STiU (P4/nmm) by ML-DFT (r2SCAN) -> resistivity times mean free path along best axis 17 ×10⁻¹⁶ Ω m²
NpRbRhS₃ (P2₁/m) by ML-r2SCAN+rVV10 -> resistivity times mean free path along best axis 25 ×10⁻¹⁶ Ω m²
Ge₃LaMn (I4mm) by ML-DFT (r2SCAN) -> resistivity times mean free path along best axis 19 ×10⁻¹⁶ Ω m²
FeGe4Al (Pmn21) by ML-DFT (r2SCAN) -> resistivity times mean free path along best axis 24 ×10⁻¹⁶ Ω m²
AsCu₂Zn (R-3m) by ML-DFT (r2SCAN) -> resistivity times mean free path along best axis 10 ×10⁻¹⁶ Ω m²
In₄Mg₃Zn₄ (P-62m) by ML-DFT (r2SCAN) -> resistivity times mean free path along best axis 10 ×10⁻¹⁶ Ω m²
Sc₃Se₄Sr (Cmmm) by ML-r2SCAN+rVV10 -> resistivity times mean free path along best axis 14 ×10⁻¹⁶ Ω m²
Nb7PbC2S4 (R-3m) by ML-DFT (r2SCAN) -> resistivity times mean free path along best axis 14 ×10⁻¹⁶ Ω m²
Al₇Ca₂Pd (P4mm) by ML-DFT (r2SCAN) -> resistivity times mean free path along best axis 16 ×10⁻¹⁶ Ω m²
Ba₄Cr₂N₂Sb₃ (I4/mmm) by ML-r2SCAN+rVV10 -> resistivity times mean free path along best axis 30 ×10⁻¹⁶ Ω m²
Au₂Mg₈Ru (C2/m) by ML-DFT (r2SCAN) -> resistivity times mean free path along best axis 14 ×10⁻¹⁶ Ω m²
ordered Sr₀.₂₅Ca₀.₇₅ (Pmm2) by ML-DFT (r2SCAN) -> resistivity times mean free path along best axis 20 ×10⁻¹⁶ Ω m²
CaNi₉Si₄ (I4/mcm) by ML-DFT (r2SCAN) -> resistivity times mean free path along best axis 15 ×10⁻¹⁶ Ω m²
As₂O₃SnY₆ (C2/m) by ML-DFT (r2SCAN) -> resistivity times mean free path along best axis 23 ×10⁻¹⁶ Ω m²
RhPtIn2 (C2/m) by ML-DFT (r2SCAN) -> resistivity times mean free path along best axis 8 ×10⁻¹⁶ Ω m²
Ca₉HfPd₉Pt₂ (Pmma) by ML-DFT (r2SCAN) -> resistivity times mean free path along best axis 22 ×10⁻¹⁶ Ω m²
ScMgAu2Al2 (P-3m1) by ML-DFT (r2SCAN) -> resistivity times mean free path along best axis 11 ×10⁻¹⁶ Ω m²
Au₂Ga₂La (P4/nmm) by ML-DFT (r2SCAN) -> resistivity times mean free path along best axis 11 ×10⁻¹⁶ Ω m²
Mg₅Sr₅VZn₂ (Pmm2) by ML-DFT (r2SCAN) -> resistivity times mean free path along best axis 22 ×10⁻¹⁶ Ω m²
O₅SbSnSr₂ (Cmc2₁) by ML-r2SCAN+rVV10 -> resistivity times mean free path along best axis 25 ×10⁻¹⁶ Ω m²
Ag₇Au₁₂Ca₂CuGe₃ (Fmmm) by ML-DFT (r2SCAN) -> resistivity times mean free path along best axis 15 ×10⁻¹⁶ Ω m²
MgPd₃Sc₂ (P-3m1) by ML-DFT (r2SCAN) -> resistivity times mean free path along best axis 11 ×10⁻¹⁶ Ω m²
Ga₂SiZr (R-3m) by ML-DFT (r2SCAN) -> resistivity times mean free path along best axis 12 ×10⁻¹⁶ Ω m²
Ga₂HfNi₂Pd₂Zr (P-4m2) by ML-DFT (r2SCAN) -> resistivity times mean free path along best axis 11 ×10⁻¹⁶ Ω m²
Ba₂₁CuF₄P₁₈ (C2/m) by ML-r2SCAN+rVV10 -> resistivity times mean free path along best axis 92 ×10⁻¹⁶ Ω m²
Sr2CuPdN2 (Pmmm) by ML-DFT (r2SCAN) -> resistivity times mean free path along best axis 13 ×10⁻¹⁶ Ω m²
Yb2CuB6 (C2/m) by ML-DFT (r2SCAN) -> resistivity times mean free path along best axis 19 ×10⁻¹⁶ Ω m²
Ag₃Ba₆Pd (P2₁/c) by ML-DFT (r2SCAN) -> resistivity times mean free path along best axis 44 ×10⁻¹⁶ Ω m²
CuHfRh (I4mm) by ML-DFT (r2SCAN) -> resistivity times mean free path along best axis 12 ×10⁻¹⁶ Ω m²
CoPt6Zn5 (Cmmm) by ML-DFT (r2SCAN) -> resistivity times mean free path along best axis 13 ×10⁻¹⁶ Ω m²
BeCa₂N₁₅PdRhTi₁₂ (I4/mmm) by ML-DFT (r2SCAN) -> resistivity times mean free path along best axis 12 ×10⁻¹⁶ Ω m²
GaMgPd₂ (P4/mmm) by ML-DFT (r2SCAN) -> resistivity times mean free path along best axis 8 ×10⁻¹⁶ Ω m²